ML-DFT (r2SCAN) gives CrPt14Cu (P4/mmm) a cohesive energy per atom of 5.54 eV atom⁻¹.
ML-DFT (r2SCAN) gives LiLaPd2Al2 (P-3m1) an rms Fermi velocity ⟨v_F²⟩^(1/2) of 5.29 ×10⁵ m/s.